At the ML-r²SCAN level, In8W7Se14S8 in R3 shows a shear modulus of 14.6 GPa. At the ML-r²SCAN+rVV10 level, Lu(OH)2Cl in P21/m shows a bulk modulus of 66 GPa.